tetragonal Sn(110) on orthorhombic perovskite GdGaO3(001) was studied in ML-r²SCAN+rVV10 with HSE06 band edges (remark: this method failed a lab check; 4f levels left out), where its electron injection barrier equals 2.34 eV.

monoclinic TiO(001) on trigonal CaMg2Sb2(0001), fit 2 was studied in ML-r²SCAN+rVV10 with HSE06 band edges (remark: this method failed a lab check), where its electron injection barrier equals 0.42 eV.

Fm-3m Ag(111) on C2/m In2Ge2O7(010) was studied in ML-r²SCAN+rVV10 with HSE06 band edges (remark: this method failed a lab check), where its electron injection barrier equals 0.82 eV.

Within ML-r²SCAN+rVV10 with HSE06 band edges, P63/mmc Hf(0001) on P63/mmc GaS(0001) (remark: this method failed a lab check) is found to have an electron injection barrier of 1.41 eV.

P-6m2 NbN(10-10) on F-43m BN(110) was studied in ML-r²SCAN+rVV10 with HSE06 band edges (remark: this method failed a lab check), where its electron injection barrier equals 3.82 eV.

hexagonal Mn5Ge3(0001) on cubic GaP(110) was studied in ML-r²SCAN+rVV10 with HSE06 band edges (remark: this method failed a lab check), where its electron injection barrier equals 1.28 eV.

Within ML-r²SCAN+rVV10 with HSE06 band edges, tetragonal NbP(001) on zinc-blende BN(100), fit 2 (remark: this method failed a lab check) is found to have an electron injection barrier of 3.00 eV.

Within ML-r²SCAN+rVV10 with HSE06 band edges, orthorhombic LaRh(010) on orthorhombic Sr2Sn(001) (remark: this method failed a lab check) is found to have an electron injection barrier of 0.37 eV.

Within ML-r²SCAN+rVV10 with HSE06 band edges, cubic TiN(100) on α-Ge3N4(10-10) (remark: this method failed a lab check) is found to have an electron injection barrier of 1.62 eV.

P42/nmc Nb4O5(101) on R-3c PrAlO3(01-12) was studied in ML-r²SCAN+rVV10 with HSE06 band edges (remark: this method failed a lab check; 4f levels left out), where its electron injection barrier equals 2.24 eV.

Within ML-r²SCAN+rVV10 with HSE06 band edges, tetragonal Ta2Ni(211) on orthorhombic AlTaO4(010) (remark: this method failed a lab check) is found to have an electron injection barrier of 0.61 eV.

trigonal PtSe2(0001) on orthorhombic GeS(100) was studied in ML-r²SCAN+rVV10 with HSE06 band edges (remark: this method failed a lab check), where its electron injection barrier equals 1.28 eV.